Estimates for ideal, clean interfaces

| compound | method | remark | W_sep [J/m²] |
|---|---|---|---|
| Im-3m V(100) on Pm-3m SrTiO3(100) | surrogate r²SCAN+rVV10 | this method failed a lab check: work of separation | 2.84 |
| Pnnm NiSb2(010) on I41/amd TiO2(112) | surrogate r²SCAN+rVV10 | this method failed a lab check: work of separation | 0.34 |
| nickel arsenide (10-11)/AlTi4N3(0001) interface | surrogate r²SCAN+rVV10 | - | 4.55 |
| rhenium(0001)/lithium phosphate (110) interface | surrogate r²SCAN+rVV10 | this method failed a lab check: a work of adhesion's change between two substrates | 0.67 |
| I4/mcm Hf2Si(101) on Fm-3m ThN(100) | surrogate r²SCAN+rVV10 | - | 2.26 |
| bismuth iridate (111)/Bi3Se4(0001) interface | surrogate r²SCAN+rVV10 | - | 1.25 |
| ditantalum boride (001)/osmium(0001) interface | surrogate r²SCAN+rVV10 | - | 5.87 |
| Pt3Si(110)/dysprosium(0001) interface | surrogate r²SCAN+rVV10 | - | 4.31 |
| P63/mmc Be(0001) on R32 Ni3S2(10-11) | surrogate r²SCAN+rVV10 | - | 1.65 |
| Fm-3m Co2FeAl(111) on P63mc CdS(10-10) | surrogate r²SCAN+rVV10 | this method failed a lab check: work of separation | 1.92 |
| tantalum triselenide (001)/Sr2SnS4(100) interface | surrogate r²SCAN+rVV10 | this method failed a lab check: work of separation | 0.44 |
| P63/mmc AgCoO2(0001) on R-3c Cr2O3(0001) | surrogate r²SCAN+rVV10 | - | 1.84 |